Output of a DFT surrogate (not calculations):

Crystal	Symmetry	System	Method	Formation energy [eV]
Ti4V8In3Pd9O36	Cmc21	neutral O vacancy, O-rich	ML-r²SCAN+U	2.56
Zr$_3$S$_2$	No. 174	V$_\text{S}^{0}$, S-rich	ML-r²SCAN	4.24
SrHgSe$_2$	No. 31	V$_\text{Hg}^{0}$, Hg-rich	ML-r²SCAN+rVV10	2.06
Ti2Ge	P-62m	neutral Ge vacancy, Ge-rich	ML-r²SCAN	3.94
Fe$_3$Mg$_9$Ba$_{14}$Te$_{21}$S$_7$	No. 2	V$_\text{S}^{0}$, S-rich	ML-HSE06+D3	3.68
LaHfTaW2MoS10	P21/m	neutral S vacancy, S-rich	ML-r²SCAN+rVV10	3.32
CaNa$_{12}$O$_7$	No. 148	V$_\text{O}^{0}$, O-rich	ML-r²SCAN+rVV10	5.03
AlO3Ti	#2	neutral vacancy on the O sublattice (V_O), O-rich	ML-r²SCAN	6.42
ZnCoBMo$_2$PbO$_9$	No. 6	V$_\text{O}^{0}$, O-rich	ML-r²SCAN	4.21
RaGeO$_3$	No. 19	V$_\text{Ge}^{0}$, Ge-rich	ML-r²SCAN	7.99
PbTiTeO6	P42nm	neutral O vacancy, O-rich	ML-r²SCAN+U	2.15
RbBa3BiTe2	Cc	neutral Te vacancy, Te-rich	ML-r²SCAN	4.45
NiRe	Im-3	neutral Ni vacancy, Ni-rich	ML-r²SCAN	1.95
Mn2P2O7	P-1	neutral O vacancy, O-rich	ML-r²SCAN+U	4.16
fingerite (V$_6$Cu$_{11}$O$_{26}$)	-	v$_\text{V}^{0}$, V-rich	ML-r²SCAN	11.04
In2VF6	P21/c	neutral V vacancy, V-rich	ML-r²SCAN+rVV10	5.23